# ML estimates for known or invented materials

With ML-DFT-r2SCAN, we obtain for the (0001) surface of CuInMo₃O₈ in #186 (from the bulk band edges) an ionization potential of 5.04 eV.
With ML-RPBE, we obtain for the (111) surface of Rb₂UTaO₆ in #225 an adsorption energy of H by RPBE of -0.18 eV.
Calculations on the (11̄0) surface of potassium metaarsenate in #2 with ML-DFT-r2SCAN yield an ionization potential of 6.38 eV.
With ML-DD-r2SCANH, we obtain for C₅H₄N₄S in #72 a predicted band gap of 4.31 eV.
With ML-r2SCAN+rVV10, we obtain for a film of Re (0001) on B-terminated ScB₂ (112̄1) (remark: this method failed a lab check) a work of separation of 5.08 J/m².
Calculations on Mg5HIrPd4W in P-6m2 with ML-DFT-r2SCAN yield a predicted band gap of 0.00 eV.
Calculations on BaPd₂Al₂ in #139 with ML-DFT-r2SCAN yield an energy of formation of -0.70 eV per atom.
With ML-DFT-r2SCAN, we obtain for the point defect V_O[0] in Li₂HfMoO₆ in #146 (O-rich limit) a defect formation energy of 4.63 eV.
Calculations on the AlP/Al₀.₅Ga₀.₅As₀.₅₆₂₅P₀.₄₃₇₅ heterojunction, (110) orientation, at the in-plane lattice constant of GaP with ML-HSE06+SOC (remark: this method failed a lab check) yield a hole barrier from the first layer into the second of -0.77 eV.
Calculations on the point defect V_Mo[0] in MoOsBe₄ in #216 (Mo-rich limit) with ML-DFT-r2SCAN yield a defect formation energy of 2.46 eV.
Calculations on AlN (101̄0) contacted by NbCrN with ML-r2SCAN with HSE06 band edges (remark: this method failed a lab check) yield an electron barrier of 2.77 eV.
Calculations on Lu₄Ti₂ZnCdO₁₂ in #14 with ML-DFT-r2SCAN yield a static permittivity of 32.8.